ML-r²SCAN gives Gd2MoO6 [P-3c1] a B0 of 149 GPa.